Machine-learning estimates, not calculations

- C-type scandium oxide, C substitutional on O next to a Sn substitutional on Sc (C(O)–Sn(Sc)): estimated DFT-HSE06 binding energy (positive if they attract) (between neutral defects) 2.98 eV
- zinc-blende SiGe (F-43m), P on Si's site next to interstitial N, an ordered alloy: ML-DFT-HSE06 binding energy (positive if they attract) (P_Si(+1) + N_i(0) → P_Si–N_i(+1)) 0.26 eV
- wurtzite aluminum nitride (P6_3mc), Zr substitutional on Al next to C at an interstitial site (Zr(Al)–C(i)): surrogate DFT-HSE06 binding energy (positive if they attract) (between neutral defects) 2.65 eV
- alpha-beryllium oxide, B substitutional on Be next to a B substitutional on Be (B(Be)–B(Be)): ML-estimated DFT-HSE06 binding energy (positive if they attract) (B_Be(-2) + B_Be(-1) → B_Be–B_Be(-3)) 1.65 eV
- diamond cubic Si (Fd-3m), As on Si's site next to interstitial Na: ML-estimated DFT-HSE06 binding energy (positive if they attract) (Fermi level at the valence band's top) -0.46 eV
- 4H-silicon carbide (P6_3mc), In substitutional on Si next to a S substitutional on C (In(Si)–S(C)): surrogate DFT-HSE06 binding energy (positive if they attract) (In_Si(-1) + S_C(0) → In_Si–S_C(-1)) 0.5 eV
- hexagonal La2O3 (P-3m1), Ba on La's site next to S on O's site: ML-DFT-HSE06 binding energy (positive if they attract) (Fermi level at the conduction band's bottom) 0.17 eV
- zinc-blende GaAs (F-43m), C on Ga's site next to Lu on Ga's site: surrogate DFT-HSE06 binding energy (positive if they attract) (C_Ga(+1) + Lu_Ga(0) → C_Ga–Lu_Ga(+1)) 0.33 eV
- tetragonal hafnium silicate (I4_1/amd), Ba substitutional on Hf next to Co at an interstitial site (Ba(Hf)–Co(i)): ML-estimated DFT-HSE06 binding energy (positive if they attract) (Ba_Hf(-2) + Co_i(0) → Ba_Hf–Co_i(-2)) 0.43 eV
- monoclinic IGZO (P2/m), Be substitutional on In next to a Ge substitutional on In (Be(In)–Ge(In)), atomically ordered alloy: ML-DFT-HSE06 binding energy (positive if they attract) (Be_In(0) + Ge_In(+1) → Be_In–Ge_In(+1)) 0.13 eV
- α-tin monoxide (P4/nmm), Ag substitutional on Sn next to vanadium at an interstitial site: estimated DFT-HSE06 binding energy (positive if they attract) (Ag_Sn(-1) + vanadium_i(+3) → Ag_Sn–vanadium_i(+2)) 1.23 eV
- wurtzite gallium nitride (P6_3mc), Sn substitutional on Ga next to a Ta substitutional on Ga (Sn(Ga)–Ta(Ga)): ML-predicted DFT-HSE06 binding energy (positive if they attract) (Fermi level at mid-gap) -0.87 eV
- α-quartz SiO2 (P3221), Ca on Si's site next to Na on Si's site: surrogate DFT-HSE06 binding energy (positive if they attract) (between neutral defects) 1.76 eV
- c-boron nitride, Cl substitutional on N next to Fe at an interstitial site (Cl(N)–Fe(i)): estimated DFT-HSE06 binding energy (positive if they attract) (between neutral defects) 1.71 eV
- monoclinic HfO2 (P21/c), Mo on Hf's site next to Nb on Hf's site: ML-DFT-HSE06 binding energy (positive if they attract) (between neutral defects) 0.05 eV
- alpha-alumina (R-3c), Cl substitutional on O next to a P substitutional on Al (Cl(O)–P(Al)): ML-predicted DFT-HSE06 binding energy (positive if they attract) (between neutral defects) 3.23 eV
- zinc-blende ZnS, Ga substitutional on Zn next to a vacancy on the Zn sublattice (Ga(Zn)–V(Zn)): estimated DFT-HSE06 binding energy (positive if they attract) (Fermi level at mid-gap) 1.01 eV
- monoclinic ZrO2 (P21/c), C on Zr's site next to interstitial F: ML-predicted DFT-HSE06 binding energy (positive if they attract) (C_Zr(-2) + F_i(-1) → C_Zr–F_i(-3)) 0.46 eV
- CaF2 (Fm-3m), Cu on Ca's site next to interstitial C: ML-predicted DFT-HSE06 binding energy (positive if they attract) (Cu_Ca(-3) + C_i(-1) → Cu_Ca–C_i(-4)) 0.17 eV
- diamond-cubic germanium, Be at a substitutional site next to F at an interstitial site (Be(Ge)–F(i)): estimated DFT-HSE06 binding energy (positive if they attract) (Fermi level at mid-gap) 0.74 eV
- rhombohedral lanthanum aluminate, C substitutional on O next to a Sn substitutional on La (C(O)–Sn(La)): surrogate DFT-HSE06 binding energy (positive if they attract) (between neutral defects) 2.51 eV
- anatase titanium dioxide (I4_1/amd), Re substitutional on Ti next to a vacancy on the O sublattice (Re(Ti)–V(O)): ML-DFT-HSE06 binding energy (positive if they attract) (between neutral defects) 0.17 eV
- Cu2O (Pn-3m), Ca on Cu's site next to Cl on O's site: ML-estimated DFT-HSE06 binding energy (positive if they attract) (Fermi level at the conduction band's bottom) 0.35 eV
- MgO (Fm-3m), Sr on Mg's site next to interstitial H: surrogate DFT-HSE06 binding energy (positive if they attract) (Sr_Mg(0) + H_i(+1) → Sr_Mg–H_i(+1)) 0.21 eV